{"formula": "Cs2NaP3O9", "sg": "#146", "xc": "ML-DFT-r2SCAN", "average linear thermal expansivity at room temperature [ppm/K]": 21.6}
{"formula": "NiCa3Sn4O12", "sg": "#6", "xc": "ML-r²SCAN, quasi-harmonic to first order", "r2SCAN-calculated average linear thermal expansivity at room temperature [ppm/K]": 7.8}
{"formula": "ZrTe", "sg": "#62", "xc": "ML-DFT-r2SCAN", "average linear thermal expansivity at room temperature [ppm/K]": 10.2}
{"formula": "In19Si12", "sg": "#5", "xc": "ML-r²SCAN, quasi-harmonic to first order", "r2SCAN-calculated average linear thermal expansivity at room temperature [ppm/K]": 12.4}
{"formula": "BeZnGeO4", "sg": "C2/c", "xc": "ML-r²SCAN, quasi-harmonic to first order", "r2SCAN-calculated average linear thermal expansivity at room temperature [ppm/K]": 5.4}
{"formula": "Be2SiO4", "sg": "#122", "xc": "ML-r²SCAN, quasi-harmonic to first order", "r2SCAN-calculated average linear thermal expansivity at room temperature [ppm/K]": 3.7}
{"formula": "TeW2O6", "sg": "#198", "xc": "ML-r²SCAN, quasi-harmonic to first order", "r2SCAN-calculated average linear thermal expansivity at room temperature [ppm/K]": 7.8}
{"formula": "Zr6WN3", "sg": "#15", "xc": "ML-DFT-r2SCAN", "average linear thermal expansivity at room temperature [ppm/K]": 6.1}
{"formula": "Cu2MoO4", "sg": "Fddd", "xc": "ML-r²SCAN, quasi-harmonic to first order", "r2SCAN-calculated average linear thermal expansivity at room temperature [ppm/K]": 13.6}
{"formula": "LaY12Al7Ga3", "sg": "#67", "xc": "ML-r²SCAN, quasi-harmonic to first order", "r2SCAN-calculated average linear thermal expansivity at room temperature [ppm/K]": 11.6}
{"formula": "HfSb", "sg": "#194", "xc": "ML-DFT-r2SCAN", "average linear thermal expansivity at room temperature [ppm/K]": 8.5}
{"formula": "Cu2Ag6Ga3Si2", "sg": "#217", "xc": "ML-r²SCAN, quasi-harmonic to first order", "r2SCAN-calculated average linear thermal expansivity at room temperature [ppm/K]": 20.4}
{"formula": "Mn3InAg13Au5", "sg": "Pm-3m", "xc": "ML-r²SCAN, quasi-harmonic to first order", "r2SCAN-calculated average linear thermal expansivity at room temperature [ppm/K]": 19.1}
{"formula": "CsSrNp2O7", "sg": "P4/mmm", "xc": "ML-r²SCAN, quasi-harmonic to first order", "r2SCAN-calculated average linear thermal expansivity at room temperature [ppm/K]": 9.3}
{"formula": "Cu2SiSe2Te", "sg": "#36", "xc": "ML-r²SCAN, quasi-harmonic to first order", "r2SCAN-calculated average linear thermal expansivity at room temperature [ppm/K]": 11.0}
{"formula": "La3Y2P5", "sg": "I41/acd", "xc": "ML-r²SCAN+rVV10, quasi-harmonic to first order", "r2SCAN-calculated average linear thermal expansivity at room temperature [ppm/K]": 9.6}
{"formula": "SrMnCo3Si4", "sg": "I-42m", "xc": "ML-r²SCAN, quasi-harmonic to first order", "r2SCAN-calculated average linear thermal expansivity at room temperature [ppm/K]": 10.3}
{"formula": "HfTi2InBi2", "sg": "#47", "xc": "ML-r²SCAN, quasi-harmonic to first order", "r2SCAN-calculated average linear thermal expansivity at room temperature [ppm/K]": 11.5}
{"formula": "ordered InSb0.125As0.875", "sg": "#216", "xc": "ML-DFT-r2SCAN", "average linear thermal expansivity at room temperature [ppm/K]": 5.7}
{"formula": "La3PbC", "sg": "Pm-3m", "xc": "ML-r²SCAN, quasi-harmonic to first order", "r2SCAN-calculated average linear thermal expansivity at room temperature [ppm/K]": 8.6}
{"formula": "Ba7Ca11Sn15Sb28P", "sg": "Cm", "xc": "ML-r²SCAN, quasi-harmonic to first order", "r2SCAN-calculated average linear thermal expansivity at room temperature [ppm/K]": 14.1}
{"formula": "tetragonal PtO", "xc": "ML-DFT-r2SCAN", "average linear thermal expansivity at room temperature [ppm/K]": 3.7}
{"formula": "Y2SnMg16", "sg": "#160", "xc": "ML-r²SCAN, quasi-harmonic to first order", "r2SCAN-calculated average linear thermal expansivity at room temperature [ppm/K]": 18.4}
{"formula": "Y5Al6B4Rh5O30", "sg": "Cc", "xc": "ML-r²SCAN, quasi-harmonic to first order", "r2SCAN-calculated average linear thermal expansivity at room temperature [ppm/K]": 5.7}
{"formula": "ZrIn2Sb", "sg": "Cmmm", "xc": "ML-r²SCAN, quasi-harmonic to first order", "r2SCAN-calculated average linear thermal expansivity at room temperature [ppm/K]": 15.6}
{"formula": "Zr2Fe21Sn7Ge3N7", "sg": "#6", "xc": "ML-DFT-r2SCAN", "average linear thermal expansivity at room temperature [ppm/K]": 12.3}
{"formula": "ThBi2", "sg": "#58", "xc": "ML-r²SCAN+rVV10, quasi-harmonic to first order", "r2SCAN-calculated average linear thermal expansivity at room temperature [ppm/K]": 10.8}
{"formula": "Ti2VGa2", "sg": "P4/mbm", "xc": "ML-r²SCAN, quasi-harmonic to first order", "r2SCAN-calculated average linear thermal expansivity at room temperature [ppm/K]": 9.4}
{"formula": "Ta15TiAlN10", "sg": "#65", "xc": "ML-r²SCAN, quasi-harmonic to first order", "r2SCAN-calculated average linear thermal expansivity at room temperature [ppm/K]": 5.5}
{"formula": "VFePt3", "sg": "#15", "xc": "ML-r²SCAN, quasi-harmonic to first order", "r2SCAN-calculated average linear thermal expansivity at room temperature [ppm/K]": 10.0}
{"formula": "AuIn7N8", "sg": "#8", "xc": "ML-DFT-r2SCAN", "average linear thermal expansivity at room temperature [ppm/K]": 4.5}
{"formula": "Rh2P", "sg": "#225", "xc": "ML-DFT-r2SCAN", "average linear thermal expansivity at room temperature [ppm/K]": 7.5}